Estimates, from a fitted model

# ML-estimated lattice constant [Å]; ML-estimated melting point [kelvin]; ML-estimated Young's modulus [GPa]; ML-estimated thermal conductivity κ [W m⁻¹ K⁻¹]
V0.54Rb0.46S2 [P-3m1]: 9.1, 852, 23.7, 1.2
GdNi3.1B1.9 [P6/mmm]: 5.43, 1723, 227, 26
YbZnAsO [R-3m]: 3.81, 1699, 102, 2.7
Co3S2F4 [I4/mmm]: 4.62, 1110, 96, 3.9
BaCu4Sb2 [R-3m]: 4.46, 1167, 63, 14
Ni1.6Rh0.4Ge [P-62m]: 5.92, 1307, 160, 12
Ca2HSb [Fd-3m]: 7.1, 1427, 62, 2.4
TbNi4Ho [P6/mmm]: 6.4, 1582, 135, 18
Mn3Au [Pm-3m]: 3.74, 1501, 138, 18
HfCoGe [P-62c]: 6.6, 1898, 232, 3.9
In2Fe3Se2 [R-3m]: 5.02, 992, 67, 1.6
Fe0.959Si1.89Al0.11 [P4/mmm]: 3.88, 1494, 278, 17
HfGa2Au2 [I4/mmm]: 4.27, 1235, 111, 20
As11.7Os4S0.3Sr [Im-3]: 8.5, 1609, 176, 3.4
ScGaNiO4 [R-3m]: 3.97, 2153, 195, 6.5
Sr2Co0.1Nb0.9O4 [I4/mmm]: 4.44, 2074, 162, 2.2
LiWPO6 [Fd-3m]: 6.6, 1254, 129, 3.4
Ca(ReO4)2 [P-3m1]: 6.5, 941, 36.6, 2.6
Cu3Fe2O5Cl2 [I4/mmm]: 4.79, 1119, 72, 4.9
Fe0.6Mg0.38Mn0.02C0.98Ti0.02O3 [R-3c]: 4.95, 1214, 131, 4.7
BaGa2C2 [P-3m1]: 3.89, 1543, 154, 7.5
LaRh4Al [P6/mmm]: 5.51, 1938, 170, 17
Mn4Ca3Si3SSe12 [P-43n]: 9.2, 1301, 49.4, 1.2
AlOs5I2 [I4/mmm]: 4.00, 1721, 102, 11
CuHf2Te0.1S3.9 [Fd-3m]: 10.5, 1759, 87, 3.1
ErKSb [I4/mmm]: 4.62, 1561, 48.1, 3.9
La2Co6Ge3 [P-62m]: 5.57, 1460, 135, 5.5
Ba7Y2In6O19 [P63/mmc]: 5.54, 1920, 118, 1.8
MnPt7 [Fm-3m]: 6.4, 1871, 210, 40
V2SnAu [F-43m]: 5.50, 1457, 132, 5.0
ScMn4Ga8 [I4/mmm]: 7.6, 1218, 155, 12
ErAgTe2 [P-421m]: 7.3, 1343, 57, 0.9